La3Cu3As4 (I-43d)
functional: ML-r²SCAN
maximum longitudinal piezoelectric stress coefficient: 0.4 C/m²

Hf3Ga9Ni4O32 (P1)
functional: ML-r2SCAN+U and HSE06
maximum longitudinal piezoelectric stress coefficient: 1.2 C/m²

ordered RbTa0.5Nb0.5O3 (#99)
functional: ML-r²SCAN
maximum longitudinal piezoelectric stress coefficient: 2.7 C/m²

CoW2Cl10 (Cc)
functional: ML-r2SCAN+U+rVV10 and HSE06
maximum longitudinal piezoelectric stress coefficient: 0.0 C/m²

LuScTa2O8 (#109)
functional: ML-r2SCAN+U and HSE06
maximum longitudinal piezoelectric stress coefficient: 0.1 C/m²

NaDyNiTeO6 (#4)
functional: ML-r2SCAN+U and HSE06
maximum longitudinal piezoelectric stress coefficient: 0.5 C/m²

melilite-type Sr2CoGe2O7
functional: ML-r2SCAN+U and HSE06
maximum longitudinal piezoelectric stress coefficient: 0.1 C/m²

Sr3CaZr4O12 (Pm)
functional: ML-r²SCAN
maximum longitudinal piezoelectric stress coefficient: 0.4 C/m²

ordered Ca0.5Ba0.5LaO3 (#146)
functional: ML-r²SCAN
maximum longitudinal piezoelectric stress coefficient: 1.1 C/m²

Ag2Al2Te3S (C2)
functional: ML-r2SCAN+rVV10 and r2SCAN
maximum longitudinal piezoelectric stress coefficient: 0.2 C/m²

BeZnGa4Ge2N8 (P1)
functional: ML-r²SCAN
maximum longitudinal piezoelectric stress coefficient: 0.5 C/m²

In5Sb3Se3 (#25)
functional: ML-r²SCAN
maximum longitudinal piezoelectric stress coefficient: 0.2 C/m²

CrSnAsO6 (#102)
functional: ML-r2SCAN+U and HSE06
maximum longitudinal piezoelectric stress coefficient: 0.1 C/m²

NiAs3O8 (C2)
functional: ML-r2SCAN+U and HSE06
maximum longitudinal piezoelectric stress coefficient: 0.7 C/m²

Ag3Ga9Se2S13 (#174)
functional: ML-r²SCAN
maximum longitudinal piezoelectric stress coefficient: 0.2 C/m²

CrCuRuO6 (P42nm)
functional: ML-PBEsol+U
maximum longitudinal piezoelectric stress coefficient: 0.5 C/m²

SbFe2LuO6 (R3)
functional: ML-r2SCAN+U and HSE06
maximum longitudinal piezoelectric stress coefficient: 0.9 C/m²

Tl2ZnGeTe4 (#121)
functional: ML-r2SCAN+rVV10 and r2SCAN
maximum longitudinal piezoelectric stress coefficient: 0.4 C/m²

ZnV3O8 (#5)
functional: ML-r2SCAN+U and HSE06
maximum longitudinal piezoelectric stress coefficient: 0.2 C/m²

Co3CdS4 (P31m)
functional: ML-r2SCAN+U and HSE06
maximum longitudinal piezoelectric stress coefficient: 0.2 C/m²

SrHgTe2 (#31)
functional: ML-r2SCAN+rVV10 and r2SCAN
maximum longitudinal piezoelectric stress coefficient: 0.6 C/m²

TiRuZnSi (Pmm2)
functional: ML-r²SCAN
maximum longitudinal piezoelectric stress coefficient: 0.6 C/m²

Mg3Sr3As4P2 (#189)
functional: ML-r2SCAN+rVV10 and r2SCAN
maximum longitudinal piezoelectric stress coefficient: 0.1 C/m²

Al2GeTe (I-42d)
functional: ML-r²SCAN
maximum longitudinal piezoelectric stress coefficient: 0.2 C/m²

Tl3Ga9O2Te13 (#174)
functional: ML-r²SCAN
maximum longitudinal piezoelectric stress coefficient: 0.5 C/m²

Ca2Sc2In3B9O23 (#1)
functional: ML-r2SCAN and HSE06
maximum longitudinal piezoelectric stress coefficient: 0.5 C/m²

BaLa2F8 (#5)
functional: ML-r²SCAN
maximum longitudinal piezoelectric stress coefficient: 0.6 C/m²

BaSc2F8 (#5)
functional: ML-r²SCAN
maximum longitudinal piezoelectric stress coefficient: 0.7 C/m²

ZnBeS2 (#33)
functional: ML-r²SCAN
maximum longitudinal piezoelectric stress coefficient: 0.1 C/m²

MgHg2S3 (Cmc21)
functional: ML-r²SCAN
maximum longitudinal piezoelectric stress coefficient: 0.6 C/m²

Bi2Se2S (#160)
functional: ML-r2SCAN+rVV10 and r2SCAN
maximum longitudinal piezoelectric stress coefficient: 0.6 C/m²

Rb2InAlTe4 (Cc)
functional: ML-r2SCAN+rVV10 and r2SCAN
maximum longitudinal piezoelectric stress coefficient: 0.2 C/m²